{"compound": "rhombohedral ZnCoO2", "space_group": "R3m", "method": "ML-r²SCAN", "conduction-band effective mass [m_e]": 0.28}
{"compound": "tetragonal Ni8U", "space_group": "I4/mmm", "system": "paired U-on-Ni and Ni-on-U antisites, charge: 0", "method": "ML-r²SCAN", "formation energy of a pair of neighbouring anti-site defects [eV]": 2.0}